# Surrogate-model predictions for materials that may not exist (not calculations)

- bilayer ScBr3: ML-r2SCAN+rVV10 (remark: this method failed a lab check) separation work 0.179 J/m²
- largely disordered CaZr/a-HfO2: ML-DFT (r2SCAN) (remark: a learned potential made the glass; this method failed a lab check) EWF 3.32 eV
- AgAlSnSe4 [I-4]: ML-DFT (r2SCAN) rigidity modulus 15.9 GPa
- orthorhombic Bi2MgCdTe5 [Cmc21], vacancy on the bismuth sublattice (VBi), in the growth that favours it most: ML-r2SCAN+rVV10 with HSE06 band edges (remark: further charges may be stable) energy of defect formation with the Fermi level at the gap centre 0.87 eV
- Cs2Zn(H2As2O7)2·2H2O [P-1], interstitial Cs, in the growth that favours it most: ML-r2SCAN with HSE06 band edges (remark: further charges may be stable) energy of defect formation with the Fermi level at the gap centre 1.31 eV
- monoclinic Ca4Cu2O7 [P21/c]: ML-DFT (r2SCAN) (remark: without LO-TO splitting) ω_max(Γ) 664 cm-1
- tetragonal La2NiZn7 [P-4m2]: ML-hybrid DFT (HSE06) estimated band gap 0.00 eV
- orthorhombic MnIn2O4 (011) [Imma]: ML-r2SCAN+U VBM depth below vacuum 4.65 eV
- TiSb2 on InGaP2(001): ML-r2SCAN with HSE06 band edges (remark: this method failed a lab check) Schottky barrier Φ_n 0.81 eV
- tetragonal BeAl2SiN4 [I-42m]: ML-DFT (r2SCAN) (remark: without LO-TO splitting) ω_max(Γ) 861 cm-1
- amorphous As31Ag20Se49: ML-r2SCAN with HSE06's shift (remark: a learned potential made the glass; this method failed a lab check) estimated Tauc bandgap E_g 0.96 eV
- Ag(111) on MoC(10−11) (tungsten carbide structure): ML-r2SCAN+rVV10 (remark: this method failed a lab check) work of interfacial separation per unit area 2.33 J/m²
- amorphous Ge79Sr21 oxide: ML-DFT (r2SCAN) (remark: a learned potential made the glass) static relative permittivity 8.6
- BAs(110) deposited on Li2AgSb(110): ML-r2SCAN+rVV10 (remark: this method failed a lab check) interface separation energy 1.04 J/m²
- amorphous SiO2/HfO2 with an oxide layer of 75% Y and 25% Ga: ML-DFT (r2SCAN) (remark: a learned potential made the glass; this method failed a lab check; the HfO2 is largely crystalline) Vth change -0.295 V
- Zr3O(0001)/AlInP2(100) [zincblende (110)] contact: ML-r2SCAN+rVV10 with HSE06 band edges (remark: this method failed a lab check) Schottky barrier Φ_n 0.84 eV
- triclinic ZrTiO4 (zirconium titanate) [P-1], titanium antisite on the zirconium site (TiZr): ML-r2SCAN with HSE06 band edges (remark: further charges may be stable) (0/-1) charge transition level above the VBM 3.91 eV
- NbCrN on 6H-SiC(000-1): ML-r2SCAN with HSE06 band edges (remark: this method failed a lab check) Schottky barrier Φ_n 1.28 eV
- amorphous lanthanum silicon aluminum oxynitride (Si/(La+Si+Al) = 0.38, Al/(La+Si+Al) = 0.11, N/(N+O) = 0.31): an ML model of a learned potential mass per unit volume 4.91 g/cm3
- BiSc0.5Lu0.5O3/Ba0.5Pb0.5TiO3 on Ba0.5Pb0.5TiO3(001): an ML model of a dielectric-dependent hybrid + SOC (remark: this method failed a lab check) valence band offset ΔE_v (positive if lower in the second layer) 0.15 eV
- monoclinic TlTaCl6 [C2/c]: ML-r2SCAN+rVV10 rigidity modulus 8.6 GPa
- monolayer GeS/MoSi2(110): ML-r2SCAN+rVV10 unrelaxed W_sep 1.44 J/m²
- tetragonal V3RhIr2 [P4/mmm]: ML-DFT (r2SCAN) estimated band gap 0.00 eV
- hexagonal Sc3Hf2Sb3 [P63/mcm]: ML-DFT (r2SCAN) electrical resistivity at 300 K 50 μΩ cm